Estimates, from a fitted model

For each compound: ML-estimated elastic constant C44 [GPa]; ML-estimated Debye temperature θ_D [K]
CoGe4NO8: 41.4, 439
Ga0.69Sc0.31N: 81, 565
TeSe2: 25.4, 160
Ce0.5Tm0.5: 25.8, 143
Ca3TcS6O23: 20.7, 337
SrBr2O6: 17.0, 257
CeTiRh2: 32.3, 214
SrBr0.6Cl0.4F: 29.1, 273
Nb0.25Cr0.75C0.94: 144, 761
Nb4Co11O21: 53, 461
LaBi3B4O12: 34.0, 329